# Values estimated by a neural network (not calculations)

[ML-DFT (r2SCAN)] RhPdGe2 (space group Cmme, no. 67): universal anisotropy = 0.7
[ML-DFT (r2SCAN)] SrZrPt2Zn2 (space group P-3m1): universal anisotropy = 1.0
[ML-r²SCAN+U] Sr2CoSbO6 (space group C2/m, no. 12): universal anisotropy = 1.6
[ML-DFT (r2SCAN)] La2TiGa10CuAu5 (space group Pmm2, no. 25): universal anisotropy = 0.4
[ML-DFT (r2SCAN)] L12 triuranium silicide: universal anisotropy = 0.22
[ML-DFT (r2SCAN)] SrSc3Pt4 (space group P4/mmm): universal anisotropy = 0.17
[ML-DFT (r2SCAN)] Y2Ni4F5 (space group P-6m2, no. 187): universal anisotropy = 1.0
[ML-DFT (r2SCAN)] Ba2BN2I (space group I4_132, no. 214): universal anisotropy = 0.3
[ML-DFT (r2SCAN)] Ni2(O2)F5 (space group Cmmm, no. 65): universal anisotropy = 4
[ML-DFT (r2SCAN)] Zr3PdAu2ZnAl2 (space group Amm2): universal anisotropy = 1.1
[ML-DFT (r2SCAN)] Hf15ZrTe6As7 (space group Cmce): universal anisotropy = 0.5
[ML-DFT (r2SCAN)] LaSn3Si2 (space group P6_3/mmc, no. 194): universal anisotropy = 1.0
[ML-r²SCAN+rVV10] C4H8CuNO2Se (space group P2_12_12_1, no. 19): universal anisotropy = 0.8
[ML-DFT (r2SCAN)] Sr3MnN5 (space group I4/mcm, no. 140): universal anisotropy = 0.28
[ML-DFT (r2SCAN)] CsNi6AgO2 (space group P-4m2, no. 115): universal anisotropy = 2.2
[ML-r²SCAN+U] Ta4CrSe3O22 (space group Pba2, no. 32): universal anisotropy = 1.2